# Approximate values from a learned model

## Pb2TiO3 [P4/mmm], neutral O vacancy, O-rich
ML-r²SCAN+U results
formation enthalpy: 4.6 eV